Machine-learning estimates, not calculations

Task: estimate the estimated HSE06 result for the 1NN complex of the Co_i defect with a single Cu interstitial in m-HfO2.
Answer: neutral complex dissociation energy 0.69 eV

Q: What does ML-predicted HSE06 give for a complex of Bi at a Si site and a H_i interstitial in 4H-SiC?
A: The binding energy (positive if they attract) (Bi_Si(+1) + H_i(-1) → Bi_Si–H_i(0)) is 1.01 eV.